Estimated by a model fitted to DFT

crystal	functional	remark	result
body-centered tetragonal In(101)/rhombohedral ZnSnF6(01-12) interface	ML-r2SCAN+rVV10	this method failed a lab check: work of separation	work per unit area to separate the interface into two free surfaces 0.43 J/m^2
hexagonal YB2(10-11)/cubic BaMoO3(110) interface	ML-r2SCAN+rVV10	-	work per unit area to separate the interface into two free surfaces 1.91 J/m^2
hexagonal BaAg5(10-10)/bcc Ta(110) interface	ML-r2SCAN+rVV10	-	work per unit area to separate the interface into two free surfaces 2.75 J/m^2
Y(0001) on top of Al-terminated Ti3AlC2(0001) (312 MAX structure)	ML-r2SCAN+rVV10	this method has passed no lab check, and failed one on pairs that react	reversible work per unit area to separate the interface into two free surfaces 2.97 J/m^2
P63/mmc Cd(0001) on Cmce CoGe2(111)	ML-r2SCAN+rVV10	-	work per unit area to separate the interface into two free surfaces 1.22 J/m^2
orthorhombic Nb2C(100)/hexagonal Re(0001) interface	ML-r2SCAN+rVV10	-	work per unit area to separate the interface into two free surfaces 3.88 J/m^2
rutile RuO2(100)/hexagonal Hf5Si3(10-10) interface	ML-r2SCAN+rVV10	-	work per unit area to separate the interface into two free surfaces 5.64 J/m^2
rhombohedral Ti2O3(01-12)/bcc W(110) interface	ML-r2SCAN+rVV10	-	work per unit area to separate the interface into two free surfaces 2.91 J/m^2
trirutile ZnSb2O6(100)/rhombohedral Ba2PCl(10-14) interface	ML-r2SCAN+rVV10	-	work per unit area to separate the interface into two free surfaces 1.64 J/m^2
trigonal TiSe2(0001)/rhombohedral Ca2Pt3O8(0001) interface	ML-r2SCAN+rVV10	this method failed a lab check: work of separation	work per unit area to separate the interface into two free surfaces 0.58 J/m^2
β-ThCl4(101)/orthorhombic BaSiO3(001) interface	ML-r2SCAN+rVV10	-	work per unit area to separate the interface into two free surfaces 0.52 J/m^2
hexagonal ScB2(0001)/hexagonal Pt2B(0001) interface	ML-r2SCAN+rVV10	-	work per unit area to separate the interface into two free surfaces 4.97 J/m^2
orthorhombic YGe(111)/cubic BAs(110) interface	ML-r2SCAN+rVV10	this method failed a lab check: work of separation	work per unit area to separate the interface into two free surfaces 2.06 J/m^2
K(110) on CaO(110) (rock salt structure)	ML-r2SCAN+rVV10	this method failed a lab check: a work of adhesion's change between two substrates	reversible work per unit area to separate the interface into two free surfaces 0.63 J/m^2
orthorhombic Nb3B4(001)/orthorhombic MgSiN2(010) interface	ML-r2SCAN+rVV10	this method failed a lab check: work of separation	work per unit area to separate the interface into two free surfaces 2.52 J/m^2
P6/mmm LaZn5(0001) on R-3m Ba2PCl(0001)	ML-r2SCAN+rVV10	this method failed a lab check: work of separation	work per unit area to separate the interface into two free surfaces 0.49 J/m^2
hexagonal CdSe(10-10)/orthorhombic KCuO2(010) interface	ML-r2SCAN+rVV10	-	work per unit area to separate the interface into two free surfaces 0.2 J/m^2
hexagonal SrAg5(0001)/orthorhombic AuSn4(001) interface	ML-r2SCAN+rVV10	-	work per unit area to separate the interface into two free surfaces 1.42 J/m^2
cubic ZrB12(110)/monoclinic SrBi2O4(100) interface	ML-r2SCAN+rVV10	this method failed a lab check: work of separation	work per unit area to separate the interface into two free surfaces 0.97 J/m^2
orthorhombic HfGeTe4(010)/tetragonal BaSrTi2O6(100) [perovskite (110)] interface	ML-r2SCAN+rVV10	-	work per unit area to separate the interface into two free surfaces 0.32 J/m^2
tetragonal YSi2(103)/tetragonal CaHCl(001) interface	ML-r2SCAN+rVV10	this method failed a lab check: work of separation	work per unit area to separate the interface into two free surfaces 0.26 J/m^2
hcp Tl(10-10)/γ-AgI(110) interface	ML-r2SCAN+rVV10	this method failed a lab check: work of separation	work per unit area to separate the interface into two free surfaces 0.47 J/m^2
cubic TiRu(110)/monoclinic Ta2Se3(10-1) interface	ML-r2SCAN+rVV10	-	work per unit area to separate the interface into two free surfaces 1.92 J/m^2
cubic TaC(100)/Chevrel-phase Mo3Te4(10-11) interface	ML-r2SCAN+rVV10	-	work per unit area to separate the interface into two free surfaces 1.07 J/m^2
cubic CoSi2(110)/orthorhombic CaTiO3(010) interface	ML-r2SCAN+rVV10	this method failed a lab check: work of separation	work per unit area to separate the interface into two free surfaces 1.3 J/m^2
Rh(001) on top of Ti2N(101) (anti-rutile structure)	ML-r2SCAN+rVV10	this method has passed no lab check, and failed one on pairs that react	reversible work per unit area to separate the interface into two free surfaces 4.56 J/m^2
L12 CuAu3(100)/cubic AgBr(100) interface	ML-r2SCAN+rVV10	this method failed a lab check: work of separation	work per unit area to separate the interface into two free surfaces 1.28 J/m^2
rhombohedral BaTiO3(11-20)/tetragonal ZnCN2(110) interface	ML-r2SCAN+rVV10	-	work per unit area to separate the interface into two free surfaces 0.83 J/m^2
body-centered tetragonal In(110)/AuCu3-type TmIn3(111) interface	ML-r2SCAN+rVV10	-	work per unit area to separate the interface into two free surfaces 1.27 J/m^2
fcc Pd(100)/CaCu5-type YCo5(10-10) interface	ML-r2SCAN+rVV10	-	work per unit area to separate the interface into two free surfaces 3.91 J/m^2
orthorhombic Ru4Si3(001)/cubic ScAuSn(100) interface	ML-r2SCAN+rVV10	this method failed a lab check: work of separation	work per unit area to separate the interface into two free surfaces 2.61 J/m^2
α-MoGe2(100)/orthorhombic Ca3VN3(010) interface	ML-r2SCAN+rVV10	this method failed a lab check: work of separation	work per unit area to separate the interface into two free surfaces 1.16 J/m^2